| Crystal | Space group | System | Theory | Ionization energy [eV] |
|---|---|---|---|---|
| Ca5V2O10 | P21/c | (010) surface | ML-r2SCAN | 5.47 |